ML estimates for known or invented materials (not simulated directly).

Li₂In₄AlAs₃S₄ (Cmc2₁) by ML-r2SCAN+rVV10 → shear modulus 22.2 GPa
Ca₁₁Ge₄O₁₈S (I4/mmm) by ML-HSE06 → estimated energy band gap 3.90 eV